formula & symmetry & case & functional & remark & result \\
\hline
two-layer PaS$_{2}$Cl$_{2}$ & - & - & ML-r2SCAN+rVV10 & this method failed a lab check & ideal work of separation 0.229 J m-2 \\
Ga$_{0.6875}$Al$_{0.3125}$P/Ga$_{0.5}$In$_{0.5}$P, coherently strained to (001)-oriented GaAs & - & - & ML-HSE06+SOC & this method failed a lab check & electron barrier from Al$_{0.3125}$Ga$_{0.6875}$P into In$_{0.5}$Ga$_{0.5}$P 0.20 eV \\
Pd2GeP & Pmc21 & (110) surface & ML-r2SCAN meta-GGA & - & WF 4.81 eV \\
(Sm,Sn)O$_{x}$-inserted amorphous SiO$_{2}$/HfO$_{2}$ (inserted cations: 50% Sm, 50% Sn) & - & - & ML-r2SCAN meta-GGA & a learned potential made the glass; this method failed a lab check; the HfO2 is largely crystalline & ΔVt -0.259 V \\
Pt$_{5}$Pr & P6/mmm & - & ML-r2SCAN meta-GGA & - & free-carrier plasma frequency 5.06 eV \\
cubic LaTe (100) on a rhombohedral NaScO$_{2}$ (0001) substrate & - & - & ML-r2SCAN+rVV10 & this method failed a lab check & work of separation W$_{sep}$ 0.36 J m-2 \\
(Pr,Mg)O$_{x}$-inserted amorphous SiO$_{2}$/HfO$_{2}$ (inserted cations: 75% Pr, 25% Mg) & - & - & ML-r2SCAN meta-GGA & a learned potential made the glass; this method failed a lab check; the HfO2 is largely crystalline & ΔVt -0.567 V \\
Sr5Ga6Bi5As3 & P2/c & - & ML-r2SCAN+rVV10 & - & modulus of rigidity (G) 24.3 GPa \\
amorphous Al39Ta38Si23 oxide & - & - & ML-r2SCAN meta-GGA & a learned potential made the glass & formation energy -2.99 eV/atom \\
amorphous Si68Al18Co14 oxynitride with 38% N & - & - & ML-r2SCAN+rVV10 & a learned potential made the glass & material density 3.02 g/cm3 \\
bilayer HfGeTe4 & - & - & ML-r2SCAN+rVV10 & this method failed a lab check & ideal work of separation 0.345 J m-2 \\
Mg$_{3}$As$_{2}$ & P6$_{3}$/mmc & - & ML-r2SCAN+rVV10, quasi-harmonic to first order & - & mean linear thermal expansion coefficient at 300 K from r2SCAN 14.1 ppm/°C \\
NbN/ZnTe (001) stack & - & - & ML-r2SCAN with HSE06 band edges & this method failed a lab check & electron injection barrier 1.35 eV \\
Al$_{2}$LuNdO$_{6}$ & Pmc2$_{1}$ & (102) surface & ML-r2SCAN meta-GGA & - & specific surface energy 1.77 J m-2 \\
GaZn$_{5}$Sr$_{2}$ & Cmcm & - & ML-r2SCAN meta-GGA & - & free-carrier plasma frequency 3.40 eV \\
Gd$_{2}$H$_{2}$I$_{3}$Cl & P3m1 & - & ML-r2SCAN+rVV10 & - & effective mass of holes 1.42 mₑ \\